Rough figures, taken from calculations and perturbed at random

At the approximate HSE level, the Hf_Si–C_Si center in beta-Si3N4 shows a binding energy ((C_Si–Hf_Si)[-3] formed from C_Si[-2] + Hf_Si[-1], energy released on pairing) of 2.03 eV.